Estimates, from a fitted model

For each compound: ML-estimated fusion temperature [K]; ML-estimated bulk modulus [GPa]; ML-estimated formation energy [eV per atom]
MnTi2O6: 1869 193 -2.8
ZrSb3: 1424 79 -0.53
BaHBr3: 631 18.9 -1.8
ScAg3Cl6: 746 28.7 -1.4
K4TeC4N4: 550 14.1 -0.29
MoNi: 1798 243 -0.06
CsP3O8: 921 27.0 -2.5
Rb2Sn(SbO3)2: 1126 40.9 -1.8